film of Ni3B (011) (Pnma) on Pr2O2Te (102) (I4/mmm); ML-r2SCAN+rVV10 with HSE06 band edges (remark: this method failed a lab check; 4f levels left out); φBn 1.31 eV
Ge6Mn3Sr4Y2 in Cmmm; ML-r2SCAN; direction-averaged coefficient of linear thermal expansion (CLTE) at 300 K 14.4 ppm/°C
BeLi2Se2 in P-3m1; ML-r2SCAN+rVV10; ΔHf -1.07 eV/atom
Y2SnN in P63/mmc; ML-r2SCAN; electron-phonon resistivity at 300 K 26.2 uOhm cm
non-crystalline Ta0.34Ga0.09Se0.53S0.04; ML-r2SCAN+rVV10 (remark: a learned potential made the glass); formation energy per atom (E_form) -0.76 eV/atom
Ca2MnSb2 in Cmc21; ML-r2SCAN+rVV10; predicted band-gap energy 0.83 eV
Ba2LaO5Y in I4/mcm; ML-HSE06; ΔHf -3.07 eV/atom
GaN (000-1)/Ti3SiC2 interface; ML-r2SCAN with HSE06 band edges (remark: this method failed a lab check); φBn 0.30 eV